A fitted model's guesses for materials that may not exist (not simulated directly)

Task: estimate the ML-r²SCAN+rVV10 result for glassy Ta₂O₅-CaO-Ga₂O₃ (molar ratio 43:51.9:5.2) (remark: a learned potential made the glass).
Answer: Young's modulus 84 GPa

Q: What does ML-r²SCAN+rVV10 give for glassy In₂O₃-GeO₂-MgO-SnO₂ (molar ratio 49.3:35.8:10.4:4.5) (remark: a learned potential made the glass)?
A: The Young's modulus is 102 GPa.

Q: What does ML-r²SCAN+rVV10 give for amorphous Ge22Ag12Te66 (remark: a learned potential made the glass)?
A: The Young's modulus is 27.2 GPa.

Task: estimate the ML-r²SCAN+rVV10 result for glassy Se₄₄Te₃₉Sb₁₄S₃ (remark: a learned potential made the glass).
Answer: Young's modulus 18.0 GPa

Task: estimate the ML-r²SCAN result for amorphous Ca42La58 (remark: a learned potential made the glass; the modulus is about 15% above a fully relaxed glass's).
Answer: Young's modulus 21.7 GPa

Task: estimate the ML-r²SCAN result for melt-quenched amorphous Ni₆₁B₃₂Fe₇ (remark: a learned potential made the glass; the modulus is about 15% above a fully relaxed glass's).
Answer: Young's modulus 159 GPa

Q: What does ML-r²SCAN give for melt-quenched amorphous Ti₅₈Zr₄₂ (remark: a learned potential made the glass; the modulus is about 15% above a fully relaxed glass's)?
A: The Young's modulus is 72 GPa.

Task: estimate the ML-r²SCAN+rVV10 result for glassy Se₇₇Ag₂₃ (remark: a learned potential made the glass).
Answer: Young's modulus 24.1 GPa

Task: estimate the ML-r²SCAN+rVV10 result for amorphous Si82N11Nb7 oxynitride with 47% N (remark: a learned potential made the glass).
Answer: Young's modulus 152 GPa

Task: estimate the ML-r²SCAN+rVV10 result for glassy Se₄₈Ge₄₀Ga₁₂ (remark: a learned potential made the glass).
Answer: Young's modulus 36.7 GPa

Task: estimate the ML-r²SCAN+rVV10 result for glassy P₆₀S₁₇In₁₂Y₁₁ (remark: a learned potential made the glass).
Answer: Young's modulus 53 GPa

Task: estimate the ML-r²SCAN+rVV10 result for glassy Te₄₆Ge₃₃Se₂₁ (remark: a learned potential made the glass).
Answer: Young's modulus 20.4 GPa